Estimated by a model fitted to DFT

- ZrN (Fm-3m), Ru_Zr–V_Zr pair, rock-salt: ML-estimated r2SCAN energy barrier for diffusion (excluding formation) 3.74 eV
- zinc-blende AlAs, He on interstitial sites carrying total charge 0: ML-predicted HSE06 kinetic barrier to long-range diffusion 0.89 eV
- Sc2O3, +2 state of Ge interstitial, bixbyite: ML-HSE06 migration barrier 1.64 eV
- Si3N4 (P63/m), migration of interstitial Ti, β-phase, charge +1: ML-predicted r2SCAN energy barrier for diffusion (excluding formation) 0.86 eV